Estimates, from a fitted model

For each compound: ML-estimated θ_D [K]; ML-estimated highest zone-center phonon frequency [meV]; ML-estimated total thermal conductivity [W/(m K)]; ML-estimated energy of formation [eV/at.]; ML-estimated Young's modulus [GPa]
Co3HgN is 330 73.7 9.6 0.02 197
Sn4HoTi2 is 290 31.4 10.4 -0.52 126
Nd4CoBi3Sb2 is 200 22.1 5.7 -0.95 81
Bi0.6Sb1.4Rh3.5S2 is 240 46.9 2.43 -0.49 120
Mg3Ge2Te6 is 180 36.7 1.36 -0.61 39.9
In0.99Ga0.01 is 110 14.3 73 -0.04 16.4
SrSn2Sb2 is 200 19.5 1.71 -0.46 58
Ba3Cr2(GeS4)3 is 250 56.8 1.12 -1.25 50.1
As4Se2S is 170 44.5 1.14 -0.11 23.9
Si2NiAs3 is 340 52.0 14.3 -0.19 106
Sr8Ga11.52Si34.48 is 380 51.8 11.8 -0.23 106
Nd5Fe1.9Co0.1B6 is 340 82.1 3.29 -0.44 127
Na0.1Eu0.9Mn2As2 is 260 29.3 3.61 -0.81 79
Gd3ScGa8Sn2O22 is 440 98.2 2.49 -2.65 151
BaPt0.79Al0.21Ge is 200 38.8 2.17 -0.87 68
Si2PdSeO5 is 340 123 7.9 -2.09 67
CoInS is 330 43.6 4.90 -0.45 136
BaNi2Pb2 is 160 22.9 11.4 -0.31 52
Hf0.53Zr0.47 is 240 16.4 23.6 -0.06 117
CaCo2 is 320 33.3 19.8 -0.04 94
EuRu4Ge12 is 330 37.8 2.77 -0.32 159
S19W15 is 210 53.2 5.7 -0.61 77
PrAgSn is 250 20.8 2.12 -0.64 95
Gd7O3 is 250 34.6 2.55 -1.95 99
Y2Se3 is 250 27.7 2.59 -2.14 66
Sr2CoIrO6 is 330 85.2 2.19 -1.99 115
EuCoSn2 is 220 27.8 8.5 -0.49 84
AgCo2Se3.91S0.09 is 220 36.2 2.70 -0.32 66
NaEuP (P-62m, #189) is 270 28.0 2.14 -1.05 63
YMo2Si2C is 450 75.3 15.2 -0.54 248
LiCeS3 is 290 54.8 1.72 -1.77 65
Zn8Co5 is 370 34.3 25.7 -0.13 146